Estimates, from a fitted model

# ML-estimated band-gap energy [electron volts]; ML-estimated atomic volume [Å³]
Lu0.87Pr0.13VO4 is 3.64 13.2
Ta2Tl4O11 is 2.41 13.0
silicon mononitride (SiN) is 3.77 12.0
NaGa3S5 is 3.52 22
Sn0.28Te0.35Pb0.72Se0.65 is 0.09 30
FeSO3F is 3.55 12.8
Rb3Mo2ClO7 is 4.20 20
Y0.5Sc1.5Se3 (space group #70) is 1.35 24
Cs4Sn(MnI4)3 is 2.43 43
Na3Ti2TaSe11 is 1.16 25
Cu2.1Zn0.9476Mg0.0824Ge0.42Si0.54Se4 is 1.68 21
Sb3Te2Na is 0.64 32
Ba0.97Cd0.03Sb3 is 0.43 34
Ni0.9Nb0.1O is 3.26 9.6
HgAgSbTe4 (space group #33) is 0.42 31
Sr2ScSb0.9P0.1O6 is 3.89 12.9
Rb6Si5F26 is 10.30 15.8
ZnTe2 is 1.11 28
Fe3SbO7 is 2.17 10.9
Fe0.05Cd0.95F2 is 5.90 13.1
Nd0.012AlAs0.988 is 2.20 23
Lu1.4Al0.6CdS4 is 2.94 23
SnHfSe3 is 0.98 26
Sn0.17Ge0.83O2 is 4.31 10.0
BaAl2SiSe6 (space group #1) is 3.19 26
CsHf0.4Te1.6O6 is 2.73 15.6
BaF7IIr is 2.07 16.6
La0.02Eu0.98Se is 2.13 30
Na0.3K0.7AsSe2 is 1.92 29
K2FeGe2.7Sn0.3Se8 is 1.75 28
SiBiS3 is 1.33 24
Rb0.012TmTe2Ag0.388Cu0.55 is 1.05 28